Surrogate-model predictions

Task: estimate the ML-estimated r2SCAN+rVV10 result for rhombohedral Pt2Te3(0001)/trigonal CaCd2As2(0001) (remark: this method failed a lab check: work of separation).
Answer: work of interfacial separation 0.4 J m-2

Q: What does ML-estimated r2SCAN+rVV10 give for cubic Si(100)/trigonal Cs2PtC2(10-10)?
A: The work of interfacial separation is 0.6 J m-2.